Task: estimate the ML-r²SCAN+rVV10 with HSE06 band edges result for a RuAl(110)/Mg-terminated cubic perovskite-type KMgF3(001) stack.
Answer: electron barrier height 4.4 eV

Task: estimate the ML-r²SCAN+U result for Tl2V9Zn4O24 (R3m).
Answer: predicted band gap E_g 1.0 eV

Task: estimate the ML-r²SCAN+rVV10 result for SnCdLi2Te4 (1 2 1) (#82).
Answer: surface energy γ 0.4 J m-2

Q: What does ML-r²SCAN give for the Sn–La exchange defect in CaLa4ZnSiSn4 (#5) (charge: 0)?
A: The formation energy of a close antisite pair is 3.0 eV.

Task: estimate the ML-r²SCAN result for Y2AuPt (Amm2).
Answer: predicted band gap E_g 0.0 eV

Task: estimate the ML-HSE06 + spin-orbit coupling result for In0.1875Ga0.8125N/Mg0.3125Zn0.6875O on Mg0.0625Zn0.9375O(0001) (remark: this method failed a lab check).
Answer: E_v(first layer) - E_v(second layer) 0.4 eV

Q: What does ML-r²SCAN with hybrid band edges give for the GaN/amorphous TaO1.82N0.45 interface (remark: a learned potential made the glass; this method failed a lab check)?
A: The E_c(insulator) - E_c(semiconductor) is 0.8 eV.

Task: estimate the ML-r²SCAN result for PtCo2Zr8 (1 0 3) (#12).
Answer: work function 3.7 eV

Task: estimate the ML-r²SCAN+rVV10 with HSE06 band edges result for P213 ZrOS(100) on Fm-3m RbI(100).
Answer: E_v(film) - E_v(substrate) 0.7 eV

Task: estimate the ML-r²SCAN result for Al2SrSb2 (#129).
Answer: rigidity modulus 16 GPa

Q: What does ML-r²SCAN give for Li in Cu at 850 K?
A: The free energy of grain boundary segregation is -0.2 eV.

Task: estimate the ML-r²SCAN+rVV10 result for Ti4ON4 (1 0 0) (#25).
Answer: surface energy γ 1.6 J m-2

Task: estimate the ML-r²SCANh result for NbMn15CuPb7O40 (#8).
Answer: formation energy -1.8 eV/atom

Task: estimate the ML-HSE result for Sc2Pt5O8 (#65).
Answer: predicted band gap E_g 0.2 eV

Task: estimate the ML model of a dielectric-dependent hybrid + spin-orbit coupling result for the β-(Al0.375Ga0.625)2O3/β-(Al0.75Ga0.25)2O3 heterojunction, pseudomorphic on β-AlIn0.25Ga0.75O3(001) (remark: this method failed a lab check).
Answer: E_v(first layer) - E_v(second layer) 0.2 eV

Task: estimate the ML-r²SCAN with HSE06 band edges result for ScNi2 on top of β-Ga2O3(001) (remark: this method failed a lab check).
Answer: electron barrier height 0.0 eV

Q: What does ML-r²SCAN give for Cs3LiPb4 (Cmcm) (remark: without LO-TO splitting)?
A: The top zone-centre optical mode is 260 cm-1.

Q: What does ML-HSE give for Hf5CuN6 (#12)?
A: The predicted band gap E_g is 0.0 eV.

Task: estimate the ML-RPBE result for the (100) surface of MgNiTa4S12 (Cmmm).
Answer: H adsorption energy (RPBE) 0.0 eV

Task: estimate the ML-r²SCAN result for Au3Ti on amorphous HfO2 with 7 O/nm² between them (remark: a learned potential made the glass).
Answer: rigid work of separation 4.0 J m-2

Q: What does ML-r²SCAN0 give for Ra2Ba2O7 (#51)?
A: The predicted band gap E_g is 5.1 eV.

Task: estimate the ML-r²SCAN result for Tm5CS4 (#87).
Answer: rigidity modulus 72 GPa

Task: estimate the ML-r²SCANh result for Bi6Hf3Ca4P2O24 (#121).
Answer: low-frequency dielectric constant 33

Q: What does ML-r²SCAN give for Zr3NiAs2 (Pnma) (remark: without LO-TO splitting)?
A: The top zone-centre optical mode is 275 cm-1.